Properties predicted by machine learning for real and hypothetical materials (not first-principles results).

- amorphous Co60B23La8Sr9: ML-DFT (r2SCAN) (remark: a learned potential made the glass) average coordination number Z 11.0
- non-crystalline Zn-Sb-Se-Te (19 at.% Sb, 16 at.% Se and 8 at.% Te, balance Zn): ML-r²SCAN+rVV10 (remark: a learned potential made the glass) average coordination number Z 4.8
- non-crystalline Sb-S-Se-Ge (30 at.% S, 19 at.% Se and 16 at.% Ge, balance Sb): ML-r²SCAN+rVV10 (remark: a learned potential made the glass) average coordination number Z 2.7
- non-crystalline SiC0.938N0.146 (2.371 g/cc): ML-r²SCAN+rVV10 (remark: a learned potential made the glass; the potential biases the coordination) average coordination number Z 3.7